Compound & Functional & Valence band step from BaTiO$_3$ to CaF$_2$ [eV] \\
\hline
CaF$_2$(110)/tetragonal BaTiO$_3$(100) junction & ML-r2SCAN+rVV10 with HSE06 band edges & -2.7 \\